Machine-learning estimates, not calculations

Q: What does ML-HSE give for Sr on Si's site next to interstitial C in 4H-SiC (P63mc) (remark: shallow levels aren't counted)?
A: The (+2/+1) thermodynamic transition level above the valence band edge is 0.62 eV.

Q: What does estimated HSE give for P at the Se position adjacent to Si at the W position (PSe–SiW) in 2H-Se<sub>2</sub>W (remark: shallow levels aren't counted)?
A: The (0/-1) thermodynamic transition level above the valence band edge is 0.23 eV.

Q: What does ML-predicted HSE give for S at the O position adjacent to Y at the Hf position (SO–YHf) in monoclinic HfO<sub>2</sub> (P2<sub>1</sub>/c, monoclinic) (remark: shallow levels aren't counted)?
A: The (+1/-1) thermodynamic transition level above the valence band edge is 2.29 eV.

Task: estimate the ML-estimated HSE result for Ag on Ga's site next to Mn on Ga's site in wurtzite GaN (P63mc) (remark: shallow levels aren't counted).
Answer: (-2/-3) thermodynamic transition level above the valence band edge 2.82 eV

Task: estimate the ML-HSE result for Al at the B position adjacent to Li at an interstitial site (Al<sub>B</sub>–Li<sub>i</sub>) in h-BN (remark: shallow levels aren't counted).
Answer: (+1/-1) thermodynamic transition level above the valence band edge 3.75 eV

Q: What does estimated HSE give for Nb on Ga's site next to Sc on Ga's site in zinc-blende GaAs (F-43m) (remark: shallow levels aren't counted)?
A: The (+2/+1) thermodynamic transition level above the valence band edge is 0.4 eV.

Q: What does ML-HSE give for a substitutional Au atom adjacent to K at an interstitial site (Au<sub>Si</sub>–K<sub>i</sub>) in diamond cubic Si (remark: shallow levels aren't counted)?
A: The (+1/0) thermodynamic transition level above the valence band edge is 0.27 eV.

Q: What does ML-estimated HSE give for Ge at the Si position adjacent to Na at the Si position (GeSi–NaSi) in beta-N<sub>4</sub>Si<sub>3</sub> (remark: shallow levels aren't counted)?
A: The (+1/0) thermodynamic transition level above the valence band edge is 0.39 eV.

Q: What does ML-HSE give for a missing In atom adjacent to an O interstitial (V<sub>In</sub>–O<sub>i</sub>) in bixbyite In<sub>2</sub>O<sub>3</sub> (remark: shallow levels aren't counted)?
A: The (-1/-3) thermodynamic transition level above the valence band edge is 2.53 eV.

Task: estimate the ML-HSE result for C at the O position adjacent to vanadium at an interstitial site in hexagonal La<sub>2</sub>O<sub>3</sub> (remark: shallow levels aren't counted).
Answer: (+1/0) thermodynamic transition level above the valence band edge 3.54 eV

Q: What does estimated HSE give for Ga on Zn's site next to interstitial H in zinc-blende ZnS (F-43m) (remark: shallow levels aren't counted)?
A: The (+2/0) thermodynamic transition level above the valence band edge is 1.49 eV.

Task: estimate the surrogate HSE result for Se at the O position adjacent to Ta at the Ti position (SeO–TaTi) in anatase (O<sub>2</sub>Ti) (remark: shallow levels aren't counted).
Answer: (+8/+7) thermodynamic transition level above the valence band edge 0.4 eV

Task: estimate the ML-predicted HSE result for Mg at the Ga position adjacent to Ta at the In position (MgGa–TaIn) in CuAu-I ordered In<sub>0.5</sub>Ga<sub>0.5</sub>As (alloy in an ordered configuration) (remark: shallow levels aren't counted).
Answer: (+1/0) thermodynamic transition level above the valence band edge 0.59 eV

Task: estimate the ML-estimated HSE result for Y on Si's site next to interstitial Na in alpha-quartz SiO2 (P3221) (remark: shallow levels aren't counted).
Answer: (+2/+1) thermodynamic transition level above the valence band edge 0.18 eV

Q: What does estimated HSE give for Sn at the Ga position adjacent to Te at the O position (SnGa–TeO) in beta-Ga<sub>2</sub>O<sub>3</sub> (remark: shallow levels aren't counted)?
A: The (+5/+3) thermodynamic transition level above the valence band edge is 0.54 eV.

Task: estimate the surrogate HSE result for Ge on Al's site next to Nb on Al's site in wurtzite AlN (P63mc) (remark: shallow levels aren't counted).
Answer: (-1/-2) thermodynamic transition level above the valence band edge 5.46 eV